A fitted model's guesses (not calculations).

[ML-r2SCAN meta-GGA] P13H12O2 (P-1, No. 2): r²SCAN bandgap excluding SOC = 2.30 eV
[ML-r2SCAN meta-GGA] RhTe6Cl3 (R-3c, No. 167): r²SCAN bandgap excluding SOC = 1.26 eV
[ML-r2SCAN meta-GGA] CrScPbBr6 (P312, No. 149): r²SCAN bandgap excluding SOC = 1.64 eV
[ML-r2SCAN meta-GGA] SnNb2NO2F13 (P-1, No. 2): r²SCAN bandgap excluding SOC = 3.42 eV
[ML-r2SCAN meta-GGA] Na2LaYS4 (P2/m): r²SCAN bandgap excluding SOC = 2.71 eV
[ML-r2SCAN meta-GGA] PbAg2SiS4 (Pmn21, No. 31): r²SCAN bandgap excluding SOC = 1.88 eV
[ML-r2SCAN meta-GGA] Sn2Ca2SrO7 (I4/mmm, No. 139): r²SCAN bandgap excluding SOC = 3.11 eV
[ML-r2SCAN meta-GGA] Sb6H8Cl2O4 (C2/c, No. 15): r²SCAN bandgap excluding SOC = 2.58 eV
[ML-r2SCAN meta-GGA] Rb2ZnS2 (Ibam): r²SCAN bandgap excluding SOC = 3.19 eV
[ML-r2SCAN meta-GGA] Se2O11V2 (P21/m, No. 11): r²SCAN bandgap excluding SOC = 2.33 eV
[ML-r2SCAN meta-GGA] Sr2Te2S5 (P-1, No. 2): r²SCAN bandgap excluding SOC = 0.68 eV
[ML-r2SCAN meta-GGA] C19H16FNO3 (P21, No. 4): r²SCAN bandgap excluding SOC = 3.22 eV
[ML-r2SCAN meta-GGA] C6H5N3O (P21/c): r²SCAN bandgap excluding SOC = 3.25 eV
[ML-r2SCAN meta-GGA] Ga7Na3Ba3Rb3Br25O4 (P1, No. 1): r²SCAN bandgap excluding SOC = 3.88 eV
[ML-r2SCAN meta-GGA] SnBr2 (C2/m, No. 12): r²SCAN bandgap excluding SOC = 2.26 eV
[ML-r2SCAN meta-GGA] Re2Rb5Cs5O12 (P1, No. 1): r²SCAN bandgap excluding SOC = 2.69 eV
[ML-r2SCAN meta-GGA] Zr6FeBr14 (Cmce, No. 64): r²SCAN bandgap excluding SOC = 1.47 eV
[ML-r2SCAN meta-GGA] ScBaPH2 (Cmcm, No. 63): r²SCAN bandgap excluding SOC = 0.44 eV
[ML-r2SCAN meta-GGA] Tc4NbS4Cl5 (P-1, No. 2): r²SCAN bandgap excluding SOC = 1.02 eV
[ML-r2SCAN meta-GGA] CuPb2BS4 (I-4, No. 82): r²SCAN bandgap excluding SOC = 1.22 eV
[ML-r2SCAN meta-GGA] V2BaCl2O13 (Pn-3m, No. 224): r²SCAN bandgap excluding SOC = 2.26 eV
[ML-r2SCAN meta-GGA] TlMgSbCl6 (P312): r²SCAN bandgap excluding SOC = 3.45 eV
[ML-r2SCAN meta-GGA] ScAg2YO4 (P-3m1, No. 164): r²SCAN bandgap excluding SOC = 2.65 eV
[ML-r2SCAN meta-GGA] ZnAgPO4 (Pna21, No. 33): r²SCAN bandgap excluding SOC = 2.40 eV